Values estimated by a neural network for known or invented materials.

* YNb3O9 in C2/c: ML-r2SCAN+rVV10 shear modulus 19.9 GPa
* Ir3Lu gate electrode on HfSiO4: ML-DFT-r2SCAN (remark: a learned potential made the glass) ideal work of separation with unrelaxed surfaces 1.93 J/m2
* C12H8Lu2N8O6 in C2/c: ML-r2SCAN+rVV10 electron effective mass 8.0 m0
* crystalline Ta3Hf gate electrode on HfSiO4, interfacial oxygen 7 nm⁻²: ML-DFT-r2SCAN (remark: a learned potential made the glass) ideal work of separation with unrelaxed surfaces 1.44 J/m2